# Surrogate-model predictions for known or invented materials

## R3c ZnSnO3(11-20) on P21/m Zn3Mo2O9(001)
ML-r²SCAN+rVV10 with HSE06 band edges results
valence offset (film less substrate): -0.57 eV

## SrTiN<sub>2</sub>(001) [P4/nmm]/Xe(110) [Fm-3m] heterojunction
ML-r²SCAN+rVV10 with HSE06 band edges results
valence offset (film less substrate): 4.93 eV

## Fm-3m CaO(100) on P4/nmm CaHBr(001)
ML-r²SCAN+rVV10 with HSE06 band edges results
valence offset (film less substrate): 2.25 eV

## InNbO<sub>4</sub>(010) [P2/c]/PdF<sub>4</sub>(100) [Fdd2] heterojunction
ML-r²SCAN+rVV10 with HSE06 band edges results
valence offset (film less substrate): 0.71 eV